- YZn (100) (Pm-3m) with a Ga$_2$O$_3$ (100) (C2/m) overlayer: ML-r²SCAN+rVV10 (remark: this method failed a lab check) ideal work of separation (W$_{sep}$) 2.50 J/m^2
- monoclinic AuIn$_3$Mg$_2$O$_6$ [C2/m, No. 12], (31-1) slab: ML-r²SCAN+rVV10 surface energy σ 1.16 J/m^2
- monoclinic Cd$_5$O$_6$Zn [C2/m, No. 12], H interstitial defect: an ML model of the study of a defect (r²SCAN, against HSE06's band edges) (remark: further charges may be stable) E$_f$(defect) at E$_F$ = (E$_V$ + E$_C$)/2 for the most favorable chemical potentials -0.45 eV
- CaHf/HfSiO$_4$ gate stack, with 7 interfacial O atoms per nm²: ML-DFT (r2SCAN) (remark: a learned potential made the glass; this method failed a lab check) effective gate work function φ$_m$,eff 3.64 eV